Approximate values: calculated results with some random noise added.

The approximate r²SCAN (VASP, relaxed) prediction for the shift of the electron barrier of In for Si in plane 2 (site 3, with 4 Si as neighbours) at a contact of amorphous Zr0.50Si0.50 on Si, sample 1 is 0.1 eV.
The approximate DFT-r2SCAN data give the transition level above valence band (+3/+2) for Zr on Hf's site next to interstitial Cu in monoclinic HfO2 (P21/c) as 0.2 eV.
The approximate DFT-HSE06 data give the top of the highest hop in which the guest moves for S migration by the vacancy mechanism in TiO2 (P42/mnm, rutile, on O's site, paired with a vacancy of O, charge +2) as 0.27 eV.
The approximate r²SCAN+rVV10 with HSE06 band edges conduction offset (film less substrate) for a film of cubic ZrO<sub>2</sub>(111) on GaS(0001) is 1.81 eV.
The predicted metastable transition level below conduction band (+2/+1) for gallium at the phosphorus position (Ga<sub>P</sub>) in InP (remark: Ga_P(+1) can rearrange into a lower defect), using approximate DFT-HSE06, is 0.87 eV.
The value we adopt for the approximate DFT-HSE06 migration barrier (in all three dimensions) of migration of the aluminum interstitial in zinc-blende BAs (q = +3) is about 2.3 eV.
Property: electron barrier from the first layer into the second; system: the β-Al<sub>0.5</sub>In<sub>0.25</sub>Ga<sub>1.25</sub>O<sub>3</sub>/β-(Al<sub>0.25</sub>Ga<sub>0.75</sub>)<sub>2</sub>O<sub>3</sub> heterojunction, strained to β-Al<sub>0.5</sub>Ga<sub>1.5</sub>O<sub>3</sub> (001); approximate dielectric-dependent hybrid with spin–orbit coupling value: about 0.17 eV.
With approximate HSE06 with spin–orbit coupling, the electron barrier from the first layer into the second for the AlGaAs (Al content 37.5%)/InAlP (In content 31.25%) heterojunction, strained to GaAs (001) is -0.6 eV.
The approximate r²SCAN+rVV10 with HSE06 band edges valence offset (film less substrate) for a film of SmSF(001) on PbTi<sub>3</sub>O<sub>7</sub>(001) (remark: 4f levels left out) is 0.8 eV.
System: the 2D heterostructure Mo<sub>0.75</sub>W<sub>0.25</sub>Te<sub>2</sub>/PtSTe; functional: approximate r²SCAN+rVV10 with HSE06 band edges; electron barrier from the lower sheet into the upper: -0.34 eV.
